Cs₂HgBr₃Cl (space group Immm) by ML-r²SCAN+rVV10 shifted to the HSE06 gap -> birefringence at a wavelength of 589 nm 0.089
Ca₃Ge₂PdSe₄O₂₀ (space group R3̄) by ML-r²SCAN shifted to the HSE06 gap -> birefringence at a wavelength of 589 nm 0.036